Formula	Space group	Case	Method	Remark	Result
Sr6CaZr(BO3)6	R-3	La on Ca's site	ML-HSE06	further charges may be stable	(1+/0) charge transition level above the VBM 4.85 eV
Fe$_{3}$MgO$_{4}$	Pmn2$_{1}$	300 K	ML-r2SCAN+U	-	phonon thermal conductivity of the isotopically pure crystal 14.9 W/m-K